Surrogate-model predictions

Within surrogate HSE06, an oxygen atom occupying a nitrogen site beside a La_Al substitution in wurtzite AlN (space group P63mc) is found to have a defect-pair binding energy for La_Al(0) + O_N(-1) → La_Al–O_N(-1) of 1.22 eV. Within surrogate HSE06, a vacancy on the F sublattice in the first coordination shell of the P_Ca substitutional defect in α-CaF2 is found to have a defect-pair binding energy for P_Ca(-1) + v_F(+1) → P_Ca–v_F(0) of 1.24 eV. Aluminum in place of one gallium atom paired with aluminum on the indium site in InGaZnO4 (space group P2/m) (an ordered alloy) was studied in estimated HSE06, where its complex binding energy for total charge +1 equals 0.02 eV. A single O interstitial and the Co interstitial side by side in HfZrO4 (space group Pc) (an ordered alloy) was studied in ML-estimated HSE06, where its energy released by the reaction Co_i(+3) + O_i(0) → Co_i–O_i(+3) equals 0.38 eV. Within ML-estimated HSE06, the C_i-Li_i pair in 4H-SiC (remark: shallow levels aren't counted) is found to have a transition level above valence band (0/-1) of 2.01 eV. Within ML-HSE06, the Y_B-V_B complex in bulk hexagonal BN (remark: shallow levels aren't counted) is found to have a charge transition level (+1/0) below the conduction band minimum of 4.13 eV. Within ML-HSE06, interstitial N next to interstitial N in monoclinic HfO2 (remark: shallow levels aren't counted) is found to have a ε(-4/-6) above the valence band maximum of 4.27 eV. Within ML-r2SCAN, interstitial Pd with charge +2 in LaAlO3 (space group R-3c) (rhombohedral) is found to have a kinetic barrier to long-range diffusion of 2.3 eV. Within ML-HSE06, S substituting for C next to substitutional Te on the C sublattice in C (space group Fd-3m) is found to have a Fermi-level-dependent binding energy at the conduction band's bottom of 3.49 eV. Within estimated HSE06, Hf on Cu's site next to K on Cu's site in cuprite Cu2O is found to have a charge-neutral pair binding energy of 0.22 eV. Within ML-predicted HSE06, a single Ni interstitial and W occupying one Zr site on neighbouring sites in monoclinic ZrO2 (space group P21/c) is found to have a neutral complex dissociation energy of 0.46 eV. Within ML-HSE06, the Y_Ga substitutional defect with substitutional F on the O site as its nearest neighbour in beta-Ga2O3 is found to have a binding energy in the neutral charge state of 0.16 eV.